Learned estimates of DFT results for real and hypothetical materials (not first-principles results):

Compound & Symmetry & System & Theory & Remark & Result \\
\hline
TiTaGaC & P-3m1 & - & ML-r²SCAN & - & ΔH$_f$ -0.74 eV per atom \\
Ba$_3$Sc$_4$Bi$_2$Se$_{12}$ & R$\bar{3}$m, no. 166 & - & ML-r²SCAN+rVV10 & - & bulk modulus B$_0$ 48.9 GPa \\
amorphous Sb9Te91 & - & - & ML-r²SCAN+rVV10 & a learned potential made the glass & energy of formation 0.10 eV per atom \\
SrFeSi2O6 & P21/c & - & ML-r²SCAN+U & without LO-TO splitting & highest phonon wavenumber at q = 0 (without LO–TO splitting) 1074 cm^-1 \\
Mg$_{14}$GaSi & Amm2, no. 38 & - & ML-r²SCAN & - & ΔH$_f$ 0.01 eV per atom \\
K$_{0.49}$B$_{0.25}$Ga$_{0.15}$Al$_{0.11}$O$_{1.01}$ glass & - & - & ML-r²SCAN with HSE06's shift & a learned potential made the glass; this method failed a lab check & estimated Tauc gap energy E$_T$ 4.69 eV \\
Zn$_4$V$_2$O$_9$ & P2$_1$, no. 4 & $\mathrm{As_{Zn}}$ defect & ML-HSE06 & further charges may be stable & E(+/0) - E$_{VBM}$ 2.83 eV \\
Na6Mn7Ni3Se16O7 & Cmm2 & neutral Se vacancy, Se-rich & ML-r²SCAN & - & defect formation enthalpy ΔH$_f$ 0.58 eV \\
BaV$_2$WO$_6$ & P$\bar{6}$2m, no. 189 & - & ML-r²SCAN & - & CBM effective mass 3.5 m0 \\
Na$_2$Te(111)/AlB2-type YSi$_2$(10$\bar{1}$0) interface & - & - & ML-r²SCAN+rVV10 & this method failed a lab check & work of separation (WoS) 0.42 J/m² \\
BaO & Fm$\bar{3}$m, no. 225 & $\mathrm{Al_{i}}$ defect & an ML model of the study of a defect (r²SCAN, against HSE06's band edges) & further charges may be stable & defect formation energy at mid-gap under the most favorable growth conditions -1.08 eV \\
(001)-oriented La$_2$CdO$_4$ surface & C2/m, no. 12 & from the bulk band edges & ML-r²SCAN & - & E$_{vac}$ − E$_{VBM}$ 5.69 eV \\
NiHfGe$_3$O$_9$ & R$\bar{3}$, no. 148 & - & ML-r²SCAN & - & bulk modulus B$_0$ 221 GPa \\
AlF$_3$ & P4$_2$/m, no. 84 & - & ML-HSE06 & - & high-frequency dielectric constant 1.86 \\
Ga$_{23}$O$_{27}$N$_5$ & P1, no. 1 & $\mathrm{V_{O}}$ defect & ML-HSE06 & further charges may be stable & E(+/0) - E$_{VBM}$ 2.24 eV \\
CuPd(110) on a CdF$_2$(110) substrate & - & - & ML-r²SCAN+rVV10 with HSE06 band edges & - & n-SBH 1.09 eV \\
RbC$_3$O$_4$Cl$_3$ & C2/c, no. 15 & $\mathrm{B_{C}}$ defect & an ML model of the study of a defect (r²SCAN+rVV10, against HSE06's band edges, with one trapped carrier's self-interaction removed) & further charges may be stable & defect formation energy at mid-gap under the most favorable growth conditions 1.39 eV \\
Au(111)/SrSe(100) interface & - & - & ML-r²SCAN+rVV10 & this method failed a lab check & work of separation (WoS) 0.88 J/m² \\
NH$_4$SnI$_3$ & Pnma, no. 62 & - & ML-HSE06 & - & high-frequency dielectric constant 5.00 \\
interface between Ni$_3$B and ZnO(10$\bar{1}$0) & - & - & ML-r²SCAN with HSE06 band edges & this method failed a lab check & n-SBH -0.01 eV \\
Mg$_5$Se$_4$S & Immm, no. 71 & $\mathrm{Br_{Se}}$ defect & ML-r²SCAN with HSE06 band edges & further charges may be stable & E(+/0) - E$_{VBM}$ 2.71 eV \\
LiGdCl4 & I41/a & (211) surface & ML-r²SCAN & - & E$_{vac}$ − E$_{VBM}$ 7.87 eV \\
interface between CuAl and BAs(001) & - & - & ML-r²SCAN & - & interface energy 1.15 J/m² \\
bilayer InSe & - & - & ML-r²SCAN+rVV10 & this method failed a lab check & reversible work of separation per unit interface area 0.240 J/m² \\